Estimates from a network trained on simulations for possibly hypothetical materials (not first-principles results).

With an ML model of the study of adsorption in HSE06 (starting from r2SCAN's structures), we obtain for the (110) surface of LiBeAs (space group F-43m) an E_ads of CO (HSE06) of -0.60 eV.
With ML-r²SCAN, we obtain for a (103)-oriented surface of Al5Mn4 intermetallic (space group I4/mmm) a r²SCAN ΔE_ads(F) of -1.73 eV.
Calculations on the (31-2) surface of Ag6AuAl (space group C2/m) with an ML model of the study of adsorption in HSE06+D4 (starting from r2SCAN's structures) yield a HSE06+D4 adsorption energy of sulfur of -1.17 eV.
Calculations on a (100)-oriented surface of Sc9Ti9Mo14Au15C4 (space group C2/m) with ML-RPBE yield a RPBE-calculated hydrogen adsorption energy ΔE_H* of -0.48 eV.
Calculations on a (21-1)-oriented surface of La6Rh2Ir intermetallic (space group P2_1/c) with ML-r²SCAN yield a r²SCAN ΔE_ads(H) of -0.88 eV.
Calculations on a (010)-oriented surface of silver yttrium selenide (Ag2YSe3) (space group Pnma) with an ML model of the study of adsorption in HSE06 (starting from r2SCAN's structures) yield an E_ads of COOH (HSE06) of -0.54 eV.
Calculations on a (001)-oriented surface of tin platinum oxide (SnPt3O8) (space group Immm) with ML-r²SCAN yield a r²SCAN ΔE_ads(H) of -1.75 eV.
With ML-RPBE, we obtain for a (114)-oriented surface of Mo2ClB2 (space group P-4m2) a RPBE-calculated hydrogen adsorption energy ΔE_H* of -0.23 eV.